Estimates, from a fitted model

ML-estimated Debye temperature [K]:
ordered In₀.₂₅Ga₀.₇₅As is 310
Cu₁.₈₈Tl₀.₀₈S is 240
ErP₂Pt₂ is 250
PrSeSn is 230
CMo₃Zn₂ is 380
CFe₂La₂Si₂ is 360
AgLuTe₂ is 170
Rh3Al5 is 480
Co₄Nb₄Si₇ is 540
Si₁.₉Bi₀.₁Pd is 340
In₃Ni₂Zr is 310
BiOOs is 280
Pt₇S₃ is 220
EuGa₂O₂Se₂ is 260
PtSi₀.₈₆Sn₁.₁₄ is 230
CoNi2Sn is 320